Estimated by a model fitted to DFT

crystal	functional	remark	work of separation [J/m²]
Pnnm RuSb2(101) on Pm-3m Mg3NF3(100)	estimated r2SCAN+rVV10	-	0.83
orthorhombic ZrGe$_2$ (021) on top of orthorhombic Zr$_3$AlN (001)	estimated r2SCAN+rVV10	-	2.8
R-3 La4Ti3O12(10-14) on F-43m AlP(100)	estimated r2SCAN+rVV10	-	2.11
cubic ZnS (110) on top of cubic SiC$_2$N$_4$ (110)	estimated r2SCAN+rVV10	-	0.36
Td-TaIrTe$_4$ (001) on top of monoclinic Nb$_6$C$_5$ (11$\bar{1}$)	estimated r2SCAN+rVV10	-	1.52
Fm-3m Al(111) on P63mc CdSe(0001)B	estimated r2SCAN+rVV10	this method failed a lab check: work of separation	0.78
Im-3m W(100) on I-42d CuAlS2(101)	estimated r2SCAN+rVV10	this method failed a lab check: work of separation	2.83
hexagonal LiPd (10$\bar{1}$0) on top of tetragonal Sn (110)	estimated r2SCAN+rVV10	-	2.55
tetragonal CuGaSe$_2$ (110) on top of cubic K$_2$SiF$_6$ (110)	estimated r2SCAN+rVV10	-	0.26
cubic YIr$_2$ (111) on top of rhombohedral Sb$_2$Te$_2$Se (0001)	estimated r2SCAN+rVV10	this method failed a lab check: work of separation	1.81
hexagonal Be (0001) on top of orthorhombic YGe$_3$ (001)	estimated r2SCAN+rVV10	-	2.12
bct Pa (101) on top of cubic SrF$_2$ (111)	estimated r2SCAN+rVV10	this method failed a lab check: work of separation	0.85